Estimated by a model fitted to DFT

formula  method  remark  work of interfacial separation [J m-2]
monoclinic InTaO4(110) covered by tetragonal Fe2B(001)  ML-predicted r2SCAN+rVV10  this method failed a lab check: work of separation  1.81
cubic RbI(110) covered by chalcopyrite AgGaTe2(110)  ML-predicted r2SCAN+rVV10  -  0.23
trigonal Li2CeP2(10-11) covered by rhombohedral RbLaSe2(11-20)  ML-predicted r2SCAN+rVV10  -  0.71
tetragonal CdSnAs2(110) covered by cubic CoSi(110)  ML-predicted r2SCAN+rVV10  this method failed a lab check: work of separation  1.4
tetragonal TaO2(100) covered by CsCl-type LiTl(110)  ML-predicted r2SCAN+rVV10  -  0.95
Cmcm ZrGe2(010) on Pm-3m VRh3(111)  ML-predicted r2SCAN+rVV10  -  3.89
monoclinic Y2Si2O7(110) covered by cubic LaPd3(100)  ML-predicted r2SCAN+rVV10  this method failed a lab check: work of separation  1.09
tetragonal SnO2(110) covered by hexagonal NbSi2(10-10)  ML-predicted r2SCAN+rVV10  this method failed a lab check: work of separation  2.39